Machine-learning estimates, not calculations

Calculations on Pm-3m Ni3Si(100) on P21/m HfS3(001) with ML-estimated r2SCAN+rVV10 (remark: this method failed a lab check: work of separation) yield an interfacial work of separation of 2.24 J/m2.
With ML-estimated r2SCAN+rVV10, we obtain for Fd-3m YPt2(110) on Pm-3n V3Ge(110) an interfacial work of separation of 4.6 J/m2.
With ML-estimated r2SCAN+rVV10, we obtain for Ta₂O₅(110) (C2/c) covered by CaHCl(001) (P4/nmm) an interfacial work of separation of 0.38 J/m2.
With ML-estimated r2SCAN+rVV10, we obtain for Pnma Ni2Si(101) on P63/mmc Zr(0001) an interfacial work of separation of 4.4 J/m2.
Calculations on Al₂O₃(011̄2) (R3̄c) covered by YB₂(101̄1) (P6/mmm) with ML-estimated r2SCAN+rVV10 (remark: this method failed a lab check: work of separation) yield an interfacial work of separation of 1.83 J/m2.
Calculations on SrCl₂(110) (Fm3̄m) covered by MoO₂(010) (P2₁/c) with ML-estimated r2SCAN+rVV10 (remark: this method failed a lab check: work of separation) yield an interfacial work of separation of 0.59 J/m2.
With ML-estimated r2SCAN+rVV10, we obtain for CdZnTe₂(001) (P4̄m2) [zincblende (100)] covered by MnGa(001) (P4/mmm) (remark: this method failed a lab check: work of separation) an interfacial work of separation of 1.7 J/m2.
With ML-estimated r2SCAN+rVV10, we obtain for ScAl₃(100) (Pm3̄m) covered by Nb(100) (Im3̄m) an interfacial work of separation of 3.6 J/m2.
Calculations on YSi₂(101) (I4₁/amd) covered by W(111) (Im3̄m) with ML-estimated r2SCAN+rVV10 yield an interfacial work of separation of 4.38 J/m2.
With ML-estimated r2SCAN+rVV10, we obtain for GeO₂(101̄1) (P3₁21) covered by Nb₅Ge₃(110) (I4/mcm) (remark: this method failed a lab check: work of separation) an interfacial work of separation of 2.66 J/m2.
Calculations on SiO₂(001) (P4₁2₁2) covered by Ti₆O(101̄0) (P3̄1c) with ML-estimated r2SCAN+rVV10 (remark: this method failed a lab check: work of separation) yield an interfacial work of separation of 3.64 J/m2.
Calculations on Pm-3n V3Si(100) on I4/mmm TiAl3(101) with ML-estimated r2SCAN+rVV10 yield an interfacial work of separation of 3.92 J/m2.